Estimated by a model fitted to DFT

With ML-predicted hybrid DFT (HSE06), we obtain for a pair made of a N interstitial and Ga on a lattice site in α-germanium a binding energy (positive if they attract) (Ga_Ge(-1) + N_i(+1) → Ga_Ge–N_i(0)) of 0.75 eV.

With ML-hybrid DFT (HSE06), we obtain for a pair made of a H interstitial and a K-for-Y substitution in cubic yttrium oxide [Ia-3] a binding energy (positive if they attract) (Fermi level at the conduction band's bottom) of -0.43 eV.

Calculations on a pair made of a Re-for-Mo substitution and an Al-for-Mo substitution in 2H-molybdenum disulfide with ML-predicted hybrid DFT (HSE06) yield a binding energy (positive if they attract) (Al_Mo(-3) + Re_Mo(+1) → Al_Mo–Re_Mo(-2)) of 1.17 eV.

Calculations on a pair made of an O-site vacancy and a Na-for-Al substitution in alpha-alumina [R-3c] with ML-estimated hybrid DFT (HSE06) yield a binding energy (positive if they attract) (Na_Al(-2) + v_O(0) → Na_Al–v_O(-2)) of 0.61 eV.

Calculations on K on Zr's site next to Si on Zr's site in monoclinic ZrO2 [P21/c] with surrogate hybrid DFT (HSE06) yield a binding energy (positive if they attract) (K_Zr(-3) + Si_Zr(0) → K_Zr–Si_Zr(-3)) of 1.25 eV.

With ML-hybrid DFT (HSE06), we obtain for a pair made of a Sn-for-Al substitution and a Be-for-Al substitution in w-aluminum nitride a binding energy (positive if they attract) (Fermi level at the conduction band's bottom) of -0.17 eV.

Calculations on a pair made of a Li interstitial and a Be-for-Zn substitution in wurtzite zinc oxide with ML-hybrid DFT (HSE06) yield a binding energy (positive if they attract) (between neutral defects) of 0.21 eV.

With ML-predicted hybrid DFT (HSE06), we obtain for Ag on Si's site next to interstitial O in diamond cubic Si [Fd-3m] a binding energy (positive if they attract) (Ag_Si(0) + O_i(0) → Ag_Si–O_i(0)) of 0.5 eV.

With surrogate hybrid DFT (HSE06), we obtain for a pair made of a Na interstitial and a H interstitial in zinc-blende gallium arsenide a binding energy (positive if they attract) (H_i(-1) + Na_i(+1) → H_i–Na_i(0)) of 0.73 eV.

Calculations on Bi on C's site next to interstitial N in 4H-SiC [P63mc] with estimated hybrid DFT (HSE06) yield a binding energy (positive if they attract) (Bi_C(+1) + N_i(-1) → Bi_C–N_i(0)) of 0.88 eV.

Calculations on Fe on In's site next to Si on O's site in bixbyite In2O3 [Ia-3] with ML-predicted hybrid DFT (HSE06) yield a binding energy (positive if they attract) (Fermi level at mid-gap) of 2.22 eV.

Calculations on a pair made of a Be-for-Ga substitution and an As-for-Ga substitution in wurtzite gallium nitride [P6₃mc] with surrogate hybrid DFT (HSE06) yield a binding energy (positive if they attract) (between neutral defects) of 2.64 eV.